1. RuZnCa2O6 in Pca21: ML-r2SCAN+U net magnetization 0.15 μB per atom
2. PtCoBa2O6 in P-3m1: ML-r2SCAN+U net magnetization 0.00 μB per atom
3. K2GdP2S7 in C2: ML-HSE06 net magnetization 0.44 μB per atom
4. BeBaSe2 in Pnma: ML-r2SCAN net magnetization 0.00 μB per atom